1. benitoite-type BaSi4O9, N on the O site: ML-r²SCAN with HSE06 band edges (remark: further charges may be stable) (1-/0) charge transition level above the VBM 2.2 eV
2. MoSeS in R3m, F on Se's site: ML-r²SCAN+rVV10 with HSE06 band edges (remark: further charges may be stable) (1-/0) charge transition level above the VBM 1.2 eV
3. SnIn2Sr2S7 in #11, N on the S site: ML-r²SCAN+rVV10 with HSE06 band edges (remark: further charges may be stable) (1-/0) charge transition level above the VBM 0.8 eV
4. SiP2O7 in P63/m, Mg on Si's site: ML-DFT-HSE06 (remark: further charges may be stable) (1-/0) charge transition level above the VBM 1.2 eV
5. NaSn2As3 in Cmc21, C on As's site: ML-r²SCAN+rVV10 with HSE06 band edges (remark: further charges may be stable) (1-/0) charge transition level above the VBM 0.1 eV
6. Ba4Fe2Hf2O11 in P4/mmm, N on O's site: ML-r²SCAN with HSE06 band edges (remark: further charges may be stable) (1-/0) charge transition level above the VBM 1.4 eV
7. LiMg2InS4 in I-42m, Co on Mg's site: ML-r²SCAN with HSE06 band edges (remark: further charges may be stable) (1-/0) charge transition level above the VBM 3.5 eV
8. Ba2CaAl2P4 in C2/m, K on Ba's site: ML-r²SCAN+rVV10 with HSE06 band edges (remark: further charges may be stable) (1-/0) charge transition level above the VBM 0.1 eV
9. Al7Ga9O24 in #146, N on the O site: ML-r²SCAN with HSE06 band edges (remark: further charges may be stable) (1-/0) charge transition level above the VBM 2.3 eV
10. AlNSeBr3 in #14, Ni on the Br site: ML-r²SCAN with HSE06 band edges (remark: further charges may be stable) (1-/0) charge transition level above the VBM 1.9 eV
11. MgSc2O4 in Fd-3m, Cl on O's site: ML-DFT-HSE06 (remark: further charges may be stable) (1-/0) charge transition level above the VBM 5.6 eV
12. stannite ZnAg2GeSe4, Ag vacancy: ML-r²SCAN with HSE06 band edges (remark: further charges may be stable) (1-/0) charge transition level above the VBM 0.1 eV
13. MgSiAsP in #9, Zn on the As site: ML-r²SCAN with HSE06 band edges (remark: further charges may be stable) (1-/0) charge transition level above the VBM 1.2 eV
14. Zn2SSe in #156, S-on-Zn antisite defect: ML-r²SCAN+rVV10 with HSE06 band edges (remark: further charges may be stable) (1-/0) charge transition level above the VBM 1.6 eV
15. Fe2VTa2O10 in #62, Si on the vanadium site: ML-r²SCAN with HSE06 band edges (remark: further charges may be stable) (1-/0) charge transition level above the VBM 1.2 eV
16. Ag2Al2Te3Se in C2, Be on Al's site: ML-r²SCAN+rVV10 with HSE06 band edges (remark: further charges may be stable) (1-/0) charge transition level above the VBM 0.1 eV
17. monoclinic cobalt diarsenide, Mg on the As site: ML-r²SCAN with HSE06 band edges (remark: further charges may be stable) (1-/0) charge transition level above the VBM 0.0 eV
18. indium titanate in #62, vanadium on the Ti site: ML-r²SCAN with HSE06 band edges (remark: further charges may be stable) (1-/0) charge transition level above the VBM 3.5 eV
19. indium tantalate in #13, O vacancy: ML-DD-RSH-CAM (remark: further charges may be stable) (1-/0) charge transition level above the VBM 5.6 eV
20. GeS2 in P42/nmc, La on Ge's site: ML-DFT-HSE06 (remark: further charges may be stable) (1-/0) charge transition level above the VBM 0.6 eV
21. InSbS3 in #62, Sn on the Sb site: ML-r²SCAN+rVV10 with HSE06 band edges (remark: further charges may be stable) (1-/0) charge transition level above the VBM 0.7 eV
22. SnGePt4SeS7 in P21/m, S on Sn's site: ML-r²SCAN with HSE06 band edges (remark: further charges may be stable) (1-/0) charge transition level above the VBM 0.8 eV
23. sillenite-type bismuth silicon oxide, Pb on the Bi site: ML-r²SCAN with HSE06 band edges (remark: further charges may be stable) (1-/0) charge transition level above the VBM 0.8 eV
24. Ba3SbN in #194, C on the N site: ML-r²SCAN+rVV10 with HSE06 band edges (remark: further charges may be stable) (1-/0) charge transition level above the VBM 0.8 eV
25. GaGe2Si4As in #82, C on the As site: ML-r²SCAN with HSE06 band edges (remark: further charges may be stable) (1-/0) charge transition level above the VBM 0.0 eV
26. Ir2GaBiS6 in #11, P on the S site: ML-DFT-HSE06 (remark: further charges may be stable) (1-/0) charge transition level above the VBM 0.1 eV
27. zinc thioaluminate in #4, S-on-Al antisite defect: ML-r²SCAN with HSE06 band edges (remark: further charges may be stable) (1-/0) charge transition level above the VBM 1.9 eV
28. GaCu2BS4 in #82, As on the S site: ML-DD-RSH-CAM (remark: further charges may be stable) (1-/0) charge transition level above the VBM 1.6 eV
29. NbAg3Se2S2 in #35, N on the Se site: ML-r²SCAN+rVV10 with HSE06 band edges (remark: further charges may be stable) (1-/0) charge transition level above the VBM 0.6 eV
30. Ag2Ga2Se3Te in C2, F on Se's site: ML-r²SCAN with HSE06 band edges (remark: further charges may be stable) (1-/0) charge transition level above the VBM 1.1 eV
31. BiB2O4F in P32, Be on B's site: ML-DD-RSH-CAM (remark: further charges may be stable) (1-/0) charge transition level above the VBM 1.8 eV
32. Sr2NO6H3 in #189, F on the O site: ML-DD-RSH-CAM (remark: further charges may be stable) (1-/0) charge transition level above the VBM 3.8 eV